Estimates for ideal, clean interfaces

P212121 Ag2SiO3(010) on R-3m KPrTe2(10-14); ML-r2SCAN+rVV10; ideal work of separation (W_sep) 1.38 J m-2
cubic YbHg(111) covered by cubic Ir(100); ML-r2SCAN+rVV10; ideal work of separation (W_sep) 3.45 J m-2
tetragonal Ba₂ZnN₂(110) covered by orthorhombic AlO₂H(100); ML-r2SCAN+rVV10; ideal work of separation (W_sep) 0.81 J m-2
trigonal Ta₂C(011̄1) covered by cubic CoSi(111); ML-r2SCAN+rVV10; ideal work of separation (W_sep) 4.25 J m-2
trigonal Te(101̄0) covered by monoclinic Ga₄GeO₈(001); ML-r2SCAN+rVV10; ideal work of separation (W_sep) 0.36 J m-2
cubic ZrRu(110) covered by pyrochlore Bi₂Ru₂O₇(110); ML-r2SCAN+rVV10; ideal work of separation (W_sep) 4.13 J m-2
V-ended SrVO₃(001)–CuPd(110) interface; ML-r2SCAN+rVV10 (remark: this method has passed no lab check, and failed one on pairs that react); separation work 1.47 J m-2
R-3m KYS2(0001) on R-3m KErS2(0001); ML-r2SCAN+rVV10; ideal work of separation (W_sep) 1.38 J m-2
CaCO₃(101̄4)–Zr(0001) interface; ML-r2SCAN+rVV10 (remark: this method failed a lab check: a work of adhesion's change between two substrates); separation work 1.1 J m-2
cubic GaP(110) covered by antifluorite Na₂O(110); ML-r2SCAN+rVV10; ideal work of separation (W_sep) 1.57 J m-2
orthorhombic AgCuS(010) covered by perovskite Ti₃AlN(100); ML-r2SCAN+rVV10 (remark: this method failed a lab check: work of separation); ideal work of separation (W_sep) 2.59 J m-2
orthorhombic FeAl₆(001) covered by hexagonal LaCu₂(0001); ML-r2SCAN+rVV10; ideal work of separation (W_sep) 3.13 J m-2
orthorhombic Rb₂S₃(010) covered by tetragonal SnO(001); ML-r2SCAN+rVV10; ideal work of separation (W_sep) 0.27 J m-2
orthorhombic perovskite NaMgF₃(001) covered by cubic K₂SiF₆(110); ML-r2SCAN+rVV10; ideal work of separation (W_sep) 0.49 J m-2
tetragonal HfO₂(001) covered by rutile IrO₂(100); ML-r2SCAN+rVV10 (remark: this method failed a lab check: work of separation); ideal work of separation (W_sep) 2.48 J m-2
Fm-3m Yb(111) on Pnma CaH2(011); ML-r2SCAN+rVV10 (remark: this method failed a lab check: work of separation); ideal work of separation (W_sep) 1.06 J m-2